Values estimated by a neural network for known or invented materials (not first-principles results).

[ML-r²SCAN+rVV10 with HSE06 band edges] cubic CaSe(100)/monoclinic Zn3Mo2O9(001) heterojunction: valence band offset ΔE_v (positive if lower in Zn3Mo2O9) = 2.10 eV